Properties predicted by machine learning for possibly hypothetical materials (not calculations):

According to ML-DFT (r2SCAN), Zr3Cu7Zn2 (No. 166) has a lowest bare plasma energy over all polarisations of 3.51 eV.
According to ML-DFT (r2SCAN), SrCo2P4 (Fddd) has a lowest bare plasma energy over all polarisations of 2.35 eV.
At the ML-DFT (r2SCAN) level, PtCu5Al2 (Pbam) shows a lowest bare plasma energy over all polarisations of 5.95 eV.
According to ML-DFT (r2SCAN), VIn4GaIr3O2 (No. 160) has a lowest bare plasma energy over all polarisations of 1.75 eV.
According to ML-DFT (r2SCAN), Ta4CoZn (P4/mcc) has a lowest bare plasma energy over all polarisations of 2.66 eV.
According to ML-DFT (r2SCAN), MnNi2Rh (No. 123) has a lowest bare plasma energy over all polarisations of 5.36 eV.
At the ML-r²SCAN+rVV10 level, Cu2Ni3S4 (P-43m) shows a lowest bare plasma energy over all polarisations of 2.25 eV.
At the ML-DFT (r2SCAN) level, TiNbGaGe (No. 47) shows a lowest bare plasma energy over all polarisations of 4.63 eV.
At the ML-DFT (r2SCAN) level, Sr2Fe3ZnSb4 (No. 115) shows a lowest bare plasma energy over all polarisations of 0.88 eV.
At the ML-DFT (r2SCAN) level, ZnGa6Tl (No. 123) shows a lowest bare plasma energy over all polarisations of 8.18 eV.
According to ML-DFT (r2SCAN), IPtZn (P-62m) has a lowest bare plasma energy over all polarisations of 0.89 eV.
At the ML-DFT (r2SCAN) level, Y3Zr3IrSe2 (P-62m) shows a lowest bare plasma energy over all polarisations of 1.82 eV.
According to ML-DFT (r2SCAN), Sc5Mg2Ni2Ga (P4/mbm) has a lowest bare plasma energy over all polarisations of 2.11 eV.
At the ML-DFT (r2SCAN) level, SrCaCuAs2 (No. 36) shows a lowest bare plasma energy over all polarisations of 1.64 eV.
At the ML-DFT (r2SCAN) level, LiMn2Ga (No. 225) shows a lowest bare plasma energy over all polarisations of 3.24 eV.
According to ML-DFT (r2SCAN), U3Rh2Zn2P4 (No. 164) has a lowest bare plasma energy over all polarisations of 0.81 eV.
At the ML-DFT (r2SCAN) level, La32InGe7Bi16 (No. 82) shows a lowest bare plasma energy over all polarisations of 1.12 eV.
At the ML-DFT (r2SCAN) level, AgPt14Ga (No. 123) shows a lowest bare plasma energy over all polarisations of 4.97 eV.
At the ML-r²SCAN+rVV10 level, Y6Ag3As2Te (No. 12) shows a lowest bare plasma energy over all polarisations of 1.98 eV.
At the ML-DFT (r2SCAN) level, Ta3In2B6Te3As (No. 164) shows a lowest bare plasma energy over all polarisations of 1.00 eV.
At the ML-DFT (r2SCAN) level, Fe2Co3Pd2Ru (No. 6) shows a lowest bare plasma energy over all polarisations of 4.19 eV.
At the ML-DFT (r2SCAN) level, La8Ga3Ir2Pd3 (No. 25) shows a lowest bare plasma energy over all polarisations of 1.59 eV.
At the ML-DFT (r2SCAN) level, YNiCN (No. 123) shows a lowest bare plasma energy over all polarisations of 3.53 eV.
According to ML-DFT (r2SCAN), W8B3Te2N3 (No. 164) has a lowest bare plasma energy over all polarisations of 1.16 eV.